Surrogate-model predictions

HfZrO4 in Pc, nearest-neighbour pair of the N_i defect and a single B atom replacing Hf, an ordered alloy / estimated HSE06 / pair binding energy (B_Hf(+1) + N_i(+3) → B_Hf–N_i(+4)): 3.91 eV
rhombohedral LaAlO3, vacancy of O next to interstitial Al / ML-estimated HSE06 / binding energy associated with v_O(+2) + Al_i(+3) → v_O–Al_i(+5): -0.72 eV
monoclinic HfO2, substitutional C on the O sublattice paired with a Fe interstitial / ML-predicted HSE06 / binding energy for C_O(0) + Fe_i(+1) → C_O–Fe_i(+1): 1.93 eV
c-BN, O at an interstitial site and Mn on the B sublattice on neighbouring sites / ML-HSE06 / binding energy (positive if they attract) (Mn_B(-1) + O_i(-1) → Mn_B–O_i(-2)): 1.31 eV
3C-SiC, Ge-on-Si substitution in the first coordination shell of interstitial F / ML-estimated HSE06 / binding energy (attraction positive) for Ge_Si(0) + F_i(-1) → Ge_Si–F_i(-1): -0.02 eV
bixbyite In2O3 in Ia-3, sulfur on the oxygen site paired with a V_In vacancy / estimated HSE06 / neutral binding energy: 3.33 eV
2H-AlN, Cd at a site normally held by Al next to one Be atom in place of a host Al atom / surrogate HSE06 / energy released by the reaction Be_Al(-1) + Cd_Al(-1) → Be_Al–Cd_Al(-2): -0.45 eV
zinc-blende SiGe in F-43m, complex of a F_i interstitial and a Ni atom at an interstitial site, an ordered alloy / estimated HSE06 / binding energy of the complex formed via F_i(-1) + Ni_i(0) → F_i–Ni_i(-1): 0.26 eV